NaTe (space group Pa-3) by ML-DFT-r2SCAN => G 8.9 GPa
Ge4TeSe3 (space group Pmn21) by ML-r2SCAN+rVV10 => G 24.2 GPa
Ba₆AuP₃ (space group P2₁/m, no. 11) by ML-r2SCAN+rVV10 => G 11.5 GPa
BaCa₂Zn₂ (space group Cmmm, no. 65) by ML-DFT-r2SCAN => G 10.6 GPa
GaCu₂PCO₈ (space group Pnma, no. 62) by ML-r2SCAN+U => G 50 GPa
V₄MoS₄ (space group Pmm2, no. 25) by ML-DFT-r2SCAN => G 85 GPa
CeNb3ZnIr5 (space group Imm2) by ML-DFT-r2SCAN => G 85 GPa
Ni₂Zn₃Ga (space group P3̄m1, no. 164) by ML-DFT-r2SCAN => G 41.9 GPa
TiNb(PO4)3 (space group R3c) by ML-DFT-r2SCAN => G 45.9 GPa
Sc₂PdCu (space group P6₃/mmc, no. 194) by ML-DFT-r2SCAN => G 29.1 GPa
ThGaHf₂Li₄S₁₆ (space group P2₁/c, no. 14) by ML-r2SCAN+rVV10 => G 22.8 GPa
Ce₁₂Ni₆In (space group Im3̄, no. 204) by ML-DFT-r2SCAN => G 17.9 GPa
Bi₂(PO₄)₃ (space group P1, no. 1) by ML-r2SCAN+U => G 25.8 GPa
ScMg₂Pd (space group Fm3̄m, no. 225) by ML-DFT-r2SCAN => G 28.2 GPa
GaAlBN₃ (space group P4̄, no. 81) by ML-DFT-r2SCAN => G 154 GPa
Y₂PdAuAl₄ (space group Amm2, no. 38) by ML-DFT-r2SCAN => G 63 GPa
Ti4TaN5 (space group I4/m) by ML-DFT-r2SCAN => G 191 GPa
Li₁₂La₆Bi₇P₆ (space group P1̄, no. 2) by ML-DFT-PBEsol => G 27.3 GPa
GeScO₄ (space group P2/c, no. 13) by ML-r2SCAN+rVV10 => G 81 GPa
TeCr (space group Pm3̄m, no. 221) by ML-DFT-r2SCAN => G 20.9 GPa
Ta₂W₃Mo₂ (space group R3̄m, no. 166) by ML-DFT-r2SCAN => G 121 GPa
Ca₁₂Ge₃Se₁₀S₅ (space group I4, no. 79) by ML-r2SCAN+rVV10 => G 36.5 GPa
Y2MoO3(SO3)3 (space group P21) by ML-r2SCAN+rVV10 => G 39.7 GPa
CuMg₂GaS₄ (space group I4̄, no. 82) by ML-DFT-r2SCAN => G 27.4 GPa